Machine-learning estimates, not calculations

Compound	Method	Remark	Work per unit area to separate the interface into two free surfaces [J m⁻²]
bcc Cs(100)/cubic RbCaF3(110) stack	estimated r²SCAN+rVV10	this method failed a lab check: work of separation	0.3
L12 ThRh3(100)/orthorhombic PdSe2(001) stack	estimated r²SCAN+rVV10	this method failed a lab check: work of separation	2.6